Predictions of a model fitted to DFT for possibly hypothetical materials

tetragonal trititanium aluminide (Ti3Al) (space group P42/n, no. 86), (120) surface plane
functional: ML-DFT-r2SCAN
work function: 3.93 eV

rhombohedral Li2Sm2Zn4Hg3Se11 (space group R-3m, no. 166)
functional: ML-DFT-HSE06
remark: 4f levels left out
estimated E_gap: 1.56 eV

PdLa (space group R3m)
functional: ML-DFT-r2SCAN
enthalpy of formation: -0.83 eV per atom

orthorhombic Ca2Cu9Au (space group Pmm2, no. 25)
functional: ML-r2SCAN, quasi-harmonic to first order
average linear CTE at 300 K (r2SCAN): 15.9 10⁻⁶/K